I41/amd Zr9S2(001) on I-42d CuBS2(101), fit 3; ML-r2SCAN+rVV10; interfacial dipole shift -0.7 eV
cubic Nb(110)/cubic C(111) interface; ML-r2SCAN+rVV10; interfacial dipole shift -1.9 eV
rhombohedral KLaS2(10-14)/tetragonal Ca2ZnN2(110) interface; ML-r2SCAN+rVV10; interfacial dipole shift 0.2 eV
tetragonal ThOSe(001)/cubic Na2O(111) interface; ML-r2SCAN+rVV10; interfacial dipole shift 1.7 eV
hexagonal TaB2(10-11)/monoclinic NiWO4(010) interface; ML-r2SCAN+rVV10; interfacial dipole shift 0.3 eV
hexagonal TlInS2(0001)/orthorhombic CaSO4(010) interface; ML-r2SCAN+rVV10; interfacial dipole shift 0.1 eV
cubic Xe(110)/cubic AlAs(110) interface; ML-r2SCAN+rVV10; interfacial dipole shift -0.3 eV
cubic BAs(110)/rhombohedral Cs2O(0001) interface; ML-r2SCAN+rVV10; interfacial dipole shift 3.0 eV
R-3m CuInO2(11-20) on P21/m HfS3(001); ML-r2SCAN+rVV10; interfacial dipole shift -0.2 eV
Fm-3m LiBr(100) on R-3m Bi2Se3(0001); ML-r2SCAN+rVV10; interfacial dipole shift 0.0 eV
orthorhombic InBr(110)/cubic Si(110) interface; ML-r2SCAN+rVV10; interfacial dipole shift -0.8 eV
hexagonal Ti2GaN(0001)/cubic CaS(100) interface; ML-r2SCAN+rVV10; interfacial dipole shift 2.8 eV
cubic K3OI(100)/monoclinic GdNbO4(22-1) interface; ML-r2SCAN+rVV10; interfacial dipole shift -2.9 eV
rhombohedral PrAlO3(11-20)/cubic ZnS(100) interface; ML-r2SCAN+rVV10; interfacial dipole shift -0.7 eV
P-4m2 InGaSb2(100) [zincblende (110)] on Fddd Sc2Se3(001); ML-r2SCAN+rVV10; interfacial dipole shift -0.1 eV
Fm-3m SrF2(111) on I222 Ag2BaSnS4(001); ML-r2SCAN+rVV10; interfacial dipole shift -0.5 eV
monoclinic Nb2Se(100)/hexagonal CdS(10-10) interface; ML-r2SCAN+rVV10; interfacial dipole shift -0.8 eV
R-3c AlF3(10-14) on Fd-3m Si(110), fit 2; ML-r2SCAN+rVV10; interfacial dipole shift 1.3 eV
Fm-3m TbN(100) on R-3m RbGdSe2(0001); ML-r2SCAN+rVV10; interfacial dipole shift 1.4 eV
hexagonal CdS(11-20)/orthorhombic Pb2OClF(010) interface; ML-r2SCAN+rVV10; interfacial dipole shift 0.2 eV
tetragonal ThOSe(001)/cubic CdTe(110) interface; ML-r2SCAN+rVV10; interfacial dipole shift 0.2 eV
InSe(0001) [P-6m2]/rhombohedral MgAl2Se4(0001) interface; ML-r2SCAN+rVV10; interfacial dipole shift 0.1 eV
monoclinic AlNbO4(20-1)/cubic ZrO2(111) interface; ML-r2SCAN+rVV10; interfacial dipole shift 0.4 eV
tetragonal BaCu2O2(001)/orthorhombic InI(001) interface; ML-r2SCAN+rVV10; interfacial dipole shift -1.3 eV
cubic La2Hf2O7(110)/tetragonal Cu2HgGeS4(001) interface; ML-r2SCAN+rVV10; interfacial dipole shift -1.0 eV
cubic SrCl2(110)/rhombohedral InF3(01-12) interface, fit 2; ML-r2SCAN+rVV10; interfacial dipole shift -1.1 eV
tetragonal ZrO2(100)/orthorhombic RuAs2(001) interface; ML-r2SCAN+rVV10; interfacial dipole shift -1.5 eV
Fm-3m Ir(110) on P213 FeSi(110); ML-r2SCAN+rVV10; interfacial dipole shift -0.3 eV
P63/mmc V2GaC(0001) on Pnma GeS(100); ML-r2SCAN+rVV10; interfacial dipole shift 0.8 eV
P-3m1 TiS2(0001) on F-43m TiCoSb(110); ML-r2SCAN+rVV10; interfacial dipole shift 1.7 eV
hexagonal NbAu2(10-10)/cubic SrCl2(111) interface; ML-r2SCAN+rVV10; interfacial dipole shift 1.0 eV
rhombohedral RbSmO2(0001)/cubic Si(111) interface, fit 2; ML-r2SCAN+rVV10; interfacial dipole shift -3.4 eV